C5 Co6 [P3_112], (2-1-14)-oriented surface; ML-RPBE; CO adsorption energy (RPBE): -1.5 eV
S1 Te1 Ti1 [P3m1], (0001)-oriented surface; ML-RPBE; RPBE-calculated oxygen adsorption energy ΔE_O*: 1.5 eV
C1 Sn5 [Pmma], (101)-oriented surface; ML-r²SCAN; r²SCAN adsorption energy of H: -0.2 eV
B3 Fe14 Ga2 Ge2 [Amm2], (011)-oriented surface; ML-RPBE; RPBE-calculated carbon adsorption energy ΔE_C*: 1.9 eV
K2Ir2Pt2AlAs3 [C2], (010) surface; an ML model of the study of adsorption in HSE06 (starting from r2SCAN's structures); CH3 adsorption energy (HSE06): 0.8 eV
BeSi4Ni10Ge3 [Pmm2], (110) surface; ML-r²SCAN; r²SCAN adsorption energy of S: -1.7 eV
Mn1 Si1 Ti1 [Pnma], (210)-oriented surface; ML-r²SCAN; r2SCAN Ead(CH3): -0.1 eV
Li2HfTeO6 [Pnn2], (301) surface; ML-BEEF-vdW, on RPBE's structures; CO adsorption energy (BEEF-vdW): -0.8 eV
Cu2MgSnTe4 [I-42m], (001) surface; ML-r²SCAN; r2SCAN Ead(NH3): -0.7 eV
Mo2Ga2N [P63/mmc], (0001) surface; an ML model of the study of adsorption in HSE06+D4 (starting from r2SCAN's structures); HSE06-D4 adsorption energy of OH: -0.9 eV
NbInSb [Fddd], (013) surface; ML-RPBE; RPBE-calculated oxygen adsorption energy ΔE_O*: -1.3 eV
La5TcSn2 [Pnma], (001) surface; ML-RPBE; RPBE-calculated hydrogen adsorption energy ΔE_H*: -0.7 eV
P1 Sc2 Sn1 [R-3m], (0001)-oriented surface; ML-r²SCAN; r²SCAN adsorption energy of F: -2.7 eV
Au2 Li1 Sb2 Sc1 [P-3m1], (0001)-oriented surface; ML-RPBE; RPBE-calculated hydrogen adsorption energy ΔE_H*: 0.5 eV
Ga1 Re6 Si1 [Pm-3n], (100)-oriented surface; ML-BEEF-vdW, on RPBE's structures; BEEF-vdW hydrogen adsorption energy E_ads: -0.6 eV
Nb2 S3 [C2/m], (10-1)-oriented surface; ML-RPBE; RPBE-calculated sulfur adsorption energy ΔE_S*: 0.1 eV